These calculated values have been blurred a little, so none is exact.

Density functional theory with approximate r2SCAN puts the ΔE relative to the closest pair (lowest found, q = 0, d = 4.49 Å) for N_O-Nb_Hf in monoclinic hafnium oxide (#14) at 0.6 eV.
In the approximate r2SCAN description of Li_Zn-Li_Zn in InGaZnO₄ (IGZO) (#10, ordered alloy), the ΔE relative to the closest pair (lowest found, q = -2, d = 4.61 Å) is about 0.1 eV.
According to approximate r2SCAN, the ΔE relative to the closest pair (lowest found, q = -4, d = 4.42 Å) for C_O-Sr_Hf in HfO₂ (hafnium oxide) (#29) equals -0.82 eV.
Turning to S_N-Vac_Ga in GaN (gallium nitride) (remark: S_N–v_Ga can rearrange into a lower defect), the approximate r2SCAN ΔE relative to the closest pair (lowest found, q = -2, d = 3.74 Å) amounts to about 1.66 eV.
In this work, the ΔE relative to the closest pair (lowest found, q = +3, d = 3.56 Å) for As_C-S_C in cubic diamond (carbon) (remark: As_C–S_C(+3) may not be converged) at the approximate r2SCAN level is about -1.96 eV.
Using approximate r2SCAN, we find that the ΔE relative to the closest pair (lowest found, q = 0, d = 5.09 Å) for Be_Ga-Te_Sb in GaSb (gallium antimonide) is -0.2 eV.
In approximate r2SCAN, the ΔE relative to the closest pair (lowest found, q = 0, d = 2.89 Å) associated with C on B's site next to C on N's site in h-BN (P63/mmc) is about 1.60 eV.
Entry for Sc_Hf-Sc_Hf in monoclinic hafnium oxide (#14): approximate r2SCAN ΔE relative to the closest pair (lowest found, q = -2, d = 4.54 Å) = 0.0 eV.
We report the approximate r2SCAN ΔE relative to the closest pair (lowest found, q = +3, d = 4.87 Å) for Nb_Hf-Vac_O in baddeleyite-type hafnium oxide as about -0.21 eV.
[approximate r2SCAN] The ΔE relative to the closest pair (lowest found, q = -1, d = 4.0 Å) for Al on Sc's site next to N on O's site in cubic Sc2O3 (Ia-3) is -0.10 eV.
For the ΔE relative to the closest pair (lowest found, q = +1, d = 4.64 Å) for Sr_La-Vac_O in rhombohedral lanthanum aluminate (#167), the approximate r2SCAN value is about 0.3 eV.
